Machine-learning estimates, not calculations

Within ML-estimated r²SCAN+rVV10, cubic ScPd3(100) on top of cubic FeSi(100) (remark: this method failed a lab check: work of separation) is found to have an ideal work of separation (W_sep) of 3.57 J/m^2. Within ML-estimated r²SCAN+rVV10, trigonal Ag2F(10-10) on top of TaN(11-20) [P-62m] is found to have an ideal work of separation (W_sep) of 1.33 J/m^2. cubic TaIr3(111) on top of cubic CaS(100) was studied in ML-estimated r²SCAN+rVV10 (remark: this method failed a lab check: work of separation), where its ideal work of separation (W_sep) equals 1.3 J/m^2. Within ML-estimated r²SCAN+rVV10, cubic GaAs(110) on top of cubic NaCl(110) is found to have an ideal work of separation (W_sep) of 0.62 J/m^2. P4/mmm TaRu(110) on P-6m2 ZrTe(10-10) was studied in ML-estimated r²SCAN+rVV10, where its ideal work of separation (W_sep) equals 1.8 J/m^2. the Pt(001)/Ta-terminated Ta2AlC(0001) (211 MAX structure) interface was studied in ML-estimated r²SCAN+rVV10 (remark: this method has passed no lab check, and failed one on pairs that react), where its separation work equals 6.72 J/m^2. Fm-3m Ag(110) on R-3m SrZrN2(10-14) was studied in ML-estimated r²SCAN+rVV10 (remark: this method failed a lab check: work of separation), where its ideal work of separation (W_sep) equals 1.04 J/m^2. bcc Cr(100) on top of tetragonal AgAlS2(110) was studied in ML-estimated r²SCAN+rVV10 (remark: this method failed a lab check: work of separation), where its ideal work of separation (W_sep) equals 1.78 J/m^2. tetragonal Sn(110) on top of tetragonal CrO2(101) was studied in ML-estimated r²SCAN+rVV10, where its ideal work of separation (W_sep) equals 1.27 J/m^2. P4/mmm NbIr(100) on P63/mmc Dy(10-11) was studied in ML-estimated r²SCAN+rVV10, where its ideal work of separation (W_sep) equals 3.99 J/m^2. Within ML-estimated r²SCAN+rVV10, P4/nmm ThOTe(001) on Cc Cu2GeS3(010) is found to have an ideal work of separation (W_sep) of 0.22 J/m^2. Within ML-estimated r²SCAN+rVV10, rock-salt TmN(100) on top of orthorhombic P(010) is found to have an ideal work of separation (W_sep) of 0.7 J/m^2. Within ML-estimated r²SCAN+rVV10, tetragonal Hf2Ge(101) on top of hexagonal CrSi2(10-10) (remark: this method failed a lab check: work of separation) is found to have an ideal work of separation (W_sep) of 4.25 J/m^2. Within ML-estimated r²SCAN+rVV10, I4/mmm Y2BiO2(001) on Fm-3m LaBi(100) is found to have an ideal work of separation (W_sep) of 1.5 J/m^2. Within ML-estimated r²SCAN+rVV10, tetragonal NbP(001) on top of tetragonal Sn(101) is found to have an ideal work of separation (W_sep) of 2.95 J/m^2. hexagonal Mg(10-10) on top of cubic PtAl(110) was studied in ML-estimated r²SCAN+rVV10, where its ideal work of separation (W_sep) equals 2.59 J/m^2. Within ML-estimated r²SCAN+rVV10, orthorhombic Y4C5(010) on top of cubic TiW(100) [bcc (100)] is found to have an ideal work of separation (W_sep) of 3.98 J/m^2. Within ML-estimated r²SCAN+rVV10, cubic C(110) on top of orthorhombic K2PtS2(001) is found to have an ideal work of separation (W_sep) of 0.62 J/m^2. Within ML-estimated r²SCAN+rVV10, P-3m1 Ti2O(01-11) on P-6m2 ZrTe(10-11) is found to have an ideal work of separation (W_sep) of 2.29 J/m^2. Pnma Cr3C2(001) on I4/mmm Gd2BiO2(001) was studied in ML-estimated r²SCAN+rVV10, where its ideal work of separation (W_sep) equals 3.14 J/m^2. α2-Ti3Al(10-10) on top of cubic ZnSe(100) was studied in ML-estimated r²SCAN+rVV10 (remark: this method failed a lab check: work of separation), where its ideal work of separation (W_sep) equals 2.38 J/m^2. Within ML-estimated r²SCAN+rVV10, β-Mo2N(100) on top of hexagonal Tc(10-10) is found to have an ideal work of separation (W_sep) of 4.29 J/m^2. Within ML-estimated r²SCAN+rVV10, perovskite Ti3AlC(100) on top of L12 ThRh3(100) is found to have an ideal work of separation (W_sep) of 6.71 J/m^2. tetragonal NbP(101) on top of hexagonal Ti2AlC(0001) was studied in ML-estimated r²SCAN+rVV10, where its ideal work of separation (W_sep) equals 4.83 J/m^2. hexagonal Pt2B(0001) on top of hexagonal Mg(0001) was studied in ML-estimated r²SCAN+rVV10, where its ideal work of separation (W_sep) equals 3.51 J/m^2. Fm-3m NdSb(100) on Pm-3m LaZn(111) was studied in ML-estimated r²SCAN+rVV10, where its ideal work of separation (W_sep) equals 1.39 J/m^2. Within ML-estimated r²SCAN+rVV10, L12 NbRh3(100) on top of TiSi2(010) [Cmcm] is found to have an ideal work of separation (W_sep) of 4.82 J/m^2. tetragonal CdSiAs2(101) on top of cubic BaSnO3(110) was studied in ML-estimated r²SCAN+rVV10, where its ideal work of separation (W_sep) equals 0.81 J/m^2. Within ML-estimated r²SCAN+rVV10, orthorhombic HfSi2(021) on top of monoclinic Ga2O3(100) (remark: this method failed a lab check: work of separation) is found to have an ideal work of separation (W_sep) of 0.55 J/m^2. Within ML-estimated r²SCAN+rVV10, L-Mg2NF(001) on top of rhombohedral RbSmO2(10-11) is found to have an ideal work of separation (W_sep) of 0.48 J/m^2. cubic ScPd3(100) on top of cubic YSe(100) was studied in ML-estimated r²SCAN+rVV10, where its ideal work of separation (W_sep) equals 2.53 J/m^2. Within ML-estimated r²SCAN+rVV10, hexagonal MnTe(10-12) on top of rhombohedral Y6WO12(10-11) is found to have an ideal work of separation (W_sep) of 1.34 J/m^2.